# Learned estimates of DFT results for materials that may not exist (not first-principles results)

Within ML-r2SCAN+rVV10, Pnma LaGaO3(110) on Pmn21 Cu2CdSiS4(010) (remark: this method failed a lab check) is found to have an ideal work of separation (W_sep) of 0.77 J m-2.